- CaSiZn₁₁ (space group C2/m): ML-r²SCAN L* 89.5
- Ag₃In₄Rh₄ (space group Immm): ML-r²SCAN L* 78.9
- B₂GaHf₂Os₅ (space group P4/mbm): ML-r²SCAN L* 72.0
- AlB₈HfMo₂ (space group P6/mmm): ML-r²SCAN L* 77.3
- AuGeHf (space group P6₃/mmc): ML-r²SCAN L* 77.1
- In₄Li₅Zn (space group P4/mmm): ML-r²SCAN L* 87.5
- B₄Sr₂Zn₅ (space group Fmmm): ML-r²SCAN L* 75.9
- AuBiSn₂ (space group Cmcm): ML-r2SCAN+rVV10 L* 88.4